Estimates for ideal, clean interfaces

We ran estimated r²SCAN+rVV10 on hexagonal MoP (10-11) on a rhombohedral CdCN2 (01-12) substrate (remark: this method failed a lab check: work of separation) and found that its work per unit area to separate the interface into two free surfaces is 1.4 J m⁻².
We ran estimated r²SCAN+rVV10 on P63/mmc CuScO2(10-10) on C2/c ZrMo2O8(20-1) and found that its work per unit area to separate the interface into two free surfaces is 1 J m⁻².
We ran estimated r²SCAN+rVV10 on Cc Ga2Se3(010) on Fd-3m C(110) and found that its work per unit area to separate the interface into two free surfaces is 1.2 J m⁻².
We ran estimated r²SCAN+rVV10 on orthorhombic MoGe2 (101) on a TiSi2 (010) [Cmcm] substrate and found that its work per unit area to separate the interface into two free surfaces is 3.5 J m⁻².
We ran estimated r²SCAN+rVV10 on cubic CoSi2 (110) on a cubic MnS (100) substrate (remark: this method failed a lab check: work of separation) and found that its work per unit area to separate the interface into two free surfaces is 1.2 J m⁻².
We ran estimated r²SCAN+rVV10 on hexagonal NiSb (10-11) on a rhombohedral Sb2TeSe2 (0001) substrate (remark: this method failed a lab check: work of separation) and found that its work per unit area to separate the interface into two free surfaces is 0.9 J m⁻².
When Im-3m W(110) on C2/m BaBiO3(010) is calculated with estimated r²SCAN+rVV10 (remark: this method failed a lab check: work of separation), the work per unit area to separate the interface into two free surfaces is 3.4 J m⁻².
We ran estimated r²SCAN+rVV10 on hexagonal Ta2GaC (0001) on a cubic LaRu2 (111) substrate and found that its work per unit area to separate the interface into two free surfaces is 3.3 J m⁻².
When P-3m1 Ag2F(10-10) on Pm-3m RuAl(100) is calculated with estimated r²SCAN+rVV10, the work per unit area to separate the interface into two free surfaces is 3.1 J m⁻².
When cubic CoAl (110) on a cubic RuTe2 (110) substrate is calculated with estimated r²SCAN+rVV10 (remark: this method failed a lab check: work of separation), the work per unit area to separate the interface into two free surfaces is 1.9 J m⁻².
We ran estimated r²SCAN+rVV10 on Cmcm ZrSi2(001) on P63/mmc Sm(0001) and found that its work per unit area to separate the interface into two free surfaces is 2.8 J m⁻².
We ran estimated r²SCAN+rVV10 on hexagonal YbSi2 (11-21) on a cubic Nb (110) substrate and found that its work per unit area to separate the interface into two free surfaces is 3.4 J m⁻².